# Estimates from a network trained on simulations for known or invented materials (not first-principles results)

compound	space group	system	method	remark	result
Mg4AlC2	P63/mmc, no. 194	(10-10) face	ML-r2SCAN	-	WF 3.5 eV
LiMg2InSe4	Cm	C on Mg's site, in the growth that favours it most	ML-r2SCAN+rVV10 with HSE06 band edges	further charges may be stable	defect formation energy E^f for a mid-gap Fermi level 3.1 eV
amorphous La67Nb23Hf10 oxide	-	-	ML-r2SCAN	a learned potential made the glass	dielectric constant κ (static) 24
bilayer Ni2SbTi2	-	-	ML-r2SCAN+rVV10	this method failed a lab check	separation energy per unit area 0.40 J/m2
MgSe2	Pa-3, no. 205	Se-site N (N(Se))	ML-HSE06	further charges may be stable	(0/−) CTL above the VBM 0.5 eV
La(111)/α-silicon nitride-type Si3N4(0001) interface	-	-	ML-r2SCAN+rVV10 with HSE06 band edges	-	n-type Schottky barrier 3.5 eV
Se-Zn-As-Ge glass (33 at.% Zn, 23 at.% As and 10 at.% Ge, balance Se)	-	-	ML-r2SCAN	a learned potential made the glass	dielectric constant κ (static) 14
Te-Ga-Ge glass (7 at.% Ga and 6 at.% Ge, balance Te)	-	-	ML-r2SCAN with HSE06's shift	a learned potential made the glass; this method failed a lab check	estimated band gap energy by the Tauc method 0.6 eV
ZrP5	P21/m	neutral P vacancy, P-rich	ML-r2SCAN	-	ΔEf 1.3 eV
Cs3BiU2S9	P-3m1, no. 164	missing Bi atom (v(Bi)), optimal growth conditions for forming the defect	ML-r2SCAN+rVV10 with HSE06 band edges	further charges may be stable	defect formation energy E^f for a mid-gap Fermi level 1.6 eV
Pt2SnS3	P-3m1, no. 164	-	ML-r2SCAN+D4	-	formation energy per atom -0.5 eV per atom
LaS2	Pnma	N on S's site, in the growth that favours it most	ML-r2SCAN with HSE06 band edges	further charges may be stable	defect formation energy E^f for a mid-gap Fermi level 3.0 eV
orthorhombic Cu3Sn(100)/monoclinic MgWO4(010) interface	-	-	ML-r2SCAN+rVV10 with HSE06 band edges	this method failed a lab check	n-type Schottky barrier 0.9 eV
Na2PbPd2O6	C2/m	-	ML-r2SCAN+U	-	formation energy per atom -1.1 eV per atom
indium tin tungsten oxide glass (In0.65Sn0.22W0.13O1.805)	-	-	ML-r2SCAN+rVV10	a learned potential made the glass	Young's modulus (Y) 102 GPa
interface of GaP with In0.25Al0.125Ga0.625As0.875Sb0.125, pseudomorphic on Ge(110)	-	-	ML-HSE06+SOC	this method failed a lab check	conduction band discontinuity ΔEc (positive if higher in In0.25Al0.125Ga0.625As0.875Sb0.125) -0.2 eV
amorphous Hf0.5Sc0.5Al1.5N0.17/GaN heterojunction	-	-	ML-r2SCAN with hybrid band edges	a learned potential made the glass; this method failed a lab check	electron tunneling barrier 0.8 eV
Ru2Ni	Pnma, no. 62	-	ML-r2SCAN	-	rigidity modulus 133 GPa
interface of β-(Al0.75In0.25)2O3 with β-Al1.25In0.25Ga0.5O3, pseudomorphic on β-Al0.75In0.25GaO3(001)	-	-	an ML model of a dielectric-dependent hybrid+SOC	this method failed a lab check	conduction band discontinuity ΔEc (positive if higher in β-Al1.25In0.25Ga0.5O3) -0.2 eV
PdBi2–1L GeSe interface	-	-	ML-r2SCAN+rVV10	-	rigid work of separation 0.4 J/m2
Li on 6H-SiC(000-1)	-	-	ML-r2SCAN	-	energy per unit interface area 1.2 J/m2
Cs6NpPaO8	P1, no. 1	-	ML-HSE06	-	estimated band gap 2.9 eV
cubic Ge(110)/cubic HoTl(110)	-	-	ML-r2SCAN+rVV10	this method failed a lab check	work of separation per unit area 2.1 J/m2
Ca3Zn21Ge4O32	Cmmm, no. 65	(110) face	ML-r2SCAN	-	surface formation energy 1.1 J/m2